Q: What does ML-r2SCAN+rVV10 with HSE06 band edges give for Sr-terminated orthorhombic perovskite-structured SrHfO₃(101) with a Pd(001) overlayer?
A: The electron barrier is 3.11 eV.

Q: What does ML-r2SCAN+rVV10 with HSE06 band edges give for Na(110) on MgTiO3(10−14) (ilmenite structure)?
A: The electron barrier is 0.51 eV.

Task: estimate the ML-r2SCAN+rVV10 with HSE06 band edges result for zircon-structured ZrSiO₄(100) with a NiAl(110) overlayer.
Answer: electron barrier 1.85 eV

Task: estimate the ML-r2SCAN+rVV10 with HSE06 band edges result for Bi(0001) on Li-ended LiAlO2(101) (γ-LiAlO2 structure).
Answer: electron barrier 3.41 eV

Q: What does ML-r2SCAN+rVV10 with HSE06 band edges give for Co(0001) on Sb2O3(100) (valentinite structure)?
A: The electron barrier is 1.16 eV.

Q: What does ML-r2SCAN+rVV10 with HSE06 band edges give for Rh(001) on Hf-ended SrHfO3(101) (orthorhombic perovskite structure)?
A: The electron barrier is 3.04 eV.

Q: What does ML-r2SCAN+rVV10 with HSE06 band edges give for Au(001) on LiF(110) (rock salt structure)?
A: The electron barrier is 6.49 eV.

Q: What does ML-r2SCAN+rVV10 with HSE06 band edges give for Ti-terminated orthorhombic perovskite-structured CaTiO₃(010) with a Rh(111) overlayer?
A: The electron barrier is 0.82 eV.

Q: What does ML-r2SCAN+rVV10 with HSE06 band edges give for TiO₂(110) (rutile type) with a Mg(0001) overlayer?
A: The electron barrier is 0.28 eV.

Task: estimate the ML-r2SCAN+rVV10 with HSE06 band edges result for BaO-terminated cubic perovskite-structured BaTiO₃(001) with a Sn(100) overlayer.
Answer: electron barrier 1.17 eV

Q: What does ML-r2SCAN+rVV10 with HSE06 band edges give for Cu(111) on CaO(001) (rock salt structure)?
A: The electron barrier is 2.85 eV.

Task: estimate the ML-r2SCAN+rVV10 with HSE06 band edges result for Al₂O₃(112̄0) (corundum type) with a Pt₃Sn(111) overlayer.
Answer: electron barrier 3.69 eV

Task: estimate the ML-r2SCAN+rVV10 with HSE06 band edges result for Ru(0001) on ZnAl2O4(001) (spinel structure).
Answer: electron barrier 2.68 eV

Q: What does ML-r2SCAN+rVV10 with HSE06 band edges give for Au(111) on BiOCl(001) (matlockite structure)?
A: The electron barrier is 0.37 eV.

Task: estimate the ML-r2SCAN+rVV10 with HSE06 band edges result for Ca-terminated orthorhombic perovskite-structured CaSnO₃(010) with a Mo(110) overlayer.
Answer: electron barrier 0.07 eV

Q: What does ML-r2SCAN+rVV10 with HSE06 band edges give for ilmenite-structured ZnTiO₃(101̄4) with a Pb(111) overlayer?
A: The electron barrier is 0.94 eV.

Task: estimate the ML-r2SCAN+rVV10 with HSE06 band edges result for molybdite-structured MoO₃(100) with a Pt(111) overlayer.
Answer: electron barrier 0.38 eV

Q: What does ML-r2SCAN+rVV10 with HSE06 band edges give for M′-fergusonite-structured YTaO₄(010) with an AgMg(110) overlayer?
A: The electron barrier is 0.76 eV.

Q: What does ML-r2SCAN+rVV10 with HSE06 band edges give for Nb(110) on La-ended La2SiO5(010) (X1 oxyorthosilicate structure)?
A: The electron barrier is 1.73 eV.

Task: estimate the ML-r2SCAN+rVV10 with HSE06 band edges result for lithium niobate-structured LiNbO₃(112̄0) with a Ce(111) overlayer.
Answer: electron barrier 0.58 eV

Q: What does ML-r2SCAN+rVV10 with HSE06 band edges give for molybdite-structured MoO₃(100) with an Ag(001) overlayer?
A: The electron barrier is 0.41 eV.

Task: estimate the ML-r2SCAN+rVV10 with HSE06 band edges result for orthorhombic perovskite-structured CaTiO₃(100) with a Zn(0001) overlayer.
Answer: electron barrier 0.19 eV

Task: estimate the ML-r2SCAN+rVV10 with HSE06 band edges result for Os(0001) on Ta2O5(111) (B-type pentoxide structure).
Answer: electron barrier 1.37 eV